Estimated by a model fitted to DFT

4H-carborundum, Cl_{i}–Si_{i} pair; ML-predicted HSE06 hybrid DFT; complex binding energy for (Cl_{i}-Si_{i})⁺³ from Cl_{i}⁺¹ + Si_{i}⁺² (positive = bound) -0.16 eV